Learned estimates of DFT results (not calculations)

amorphous As21Si8Se61S10 / an ML model of a learned potential / density: 3.73 g/cm³
amorphous Si74Ag17Y9 oxide / an ML model of a learned potential / density: 2.81 g/cm³
melt-quenched amorphous (Al2O3)0.457(SiO2)0.425(La2O3)0.118 / an ML model of a learned potential / density: 3.34 g/cm³
melt-quenched amorphous Si0.53La0.27Ta0.2O1.66N0.2 / an ML model of a learned potential / density: 4.74 g/cm³
melt-quenched amorphous Y0.52Ge0.48O0.87N0.58 / an ML model of a learned potential / density: 4.78 g/cm³
melt-quenched amorphous Ge16Sb27S57 (at.%) / an ML model of a learned potential / density: 3.68 g/cm³
melt-quenched amorphous SiTaYOx (Si:Ta:Y = 82:10:8) / an ML model of a learned potential / density: 2.88 g/cm³
amorphous La92Sc8 oxynitride with 12% N / an ML model of a learned potential / density: 5.60 g/cm³
amorphous Ga25Sb27Si5Te21S22 / an ML model of a learned potential / density: 4.83 g/cm³
amorphous La41Ta33Si26 oxide / an ML model of a learned potential / density: 5.92 g/cm³
amorphous Si51Ta49 oxynitride with 23% N / an ML model of a learned potential / density: 4.94 g/cm³
melt-quenched amorphous S75As25 / an ML model of a learned potential / density: 2.58 g/cm³
amorphous Si55Al28Sr17 oxynitride with 8% N / an ML model of a learned potential / density: 2.87 g/cm³
amorphous Sr35Se33La32 oxide / an ML model of a learned potential / density: 4.76 g/cm³
melt-quenched amorphous (MgO)0.964(La2O3)0.036 / an ML model of a learned potential / density: 3.32 g/cm³
amorphous Ge23As4Se73 / an ML model of a learned potential / density: 3.92 g/cm³
melt-quenched amorphous Si0.56Y0.35Ta0.09O1.34N0.36 / an ML model of a learned potential / density: 4.13 g/cm³
amorphous Si61Sr26Ti8Ta5 oxide / an ML model of a learned potential / density: 3.26 g/cm³
melt-quenched amorphous (SiO2)0.51(MgO)0.4(TiO2)0.09 / an ML model of a learned potential / density: 2.62 g/cm³
amorphous As22Ga15Se63 / an ML model of a learned potential / density: 4.41 g/cm³
melt-quenched amorphous (SiO2)0.822(La2O3)0.061(Ta2O5)0.05(MgO)0.067 / an ML model of a learned potential / density: 3.16 g/cm³
melt-quenched amorphous Ga34As28Se38 (at.%) / an ML model of a learned potential / density: 4.60 g/cm³
amorphous Si31Ta29Y21Al19 oxide / an ML model of a learned potential / density: 4.71 g/cm³
melt-quenched amorphous Si15As24Te29Se32 (at.%) / an ML model of a learned potential / density: 4.23 g/cm³
melt-quenched amorphous SiYTaOx (Si:Y:Ta = 81:10:9) / an ML model of a learned potential / density: 2.90 g/cm³
amorphous Si83Mn10Al7 oxide / an ML model of a learned potential / density: 2.31 g/cm³
amorphous Si55W45 oxide / an ML model of a learned potential / density: 3.44 g/cm³
melt-quenched amorphous Ge16As41Te19Se24 (at.%) / an ML model of a learned potential / density: 4.67 g/cm³
melt-quenched amorphous Si0.75Y0.11Al0.07Ti0.07O1.77N0.09 / an ML model of a learned potential / density: 2.62 g/cm³
amorphous Si72Al28 oxynitride with 34% N / an ML model of a learned potential / density: 2.69 g/cm³
melt-quenched amorphous Ge20Si14As18Te35Se13 (at.%) / an ML model of a learned potential / density: 4.61 g/cm³
melt-quenched amorphous (SiO2)0.773(Y2O3)0.184(Ta2O5)0.043 / an ML model of a learned potential / density: 3.52 g/cm³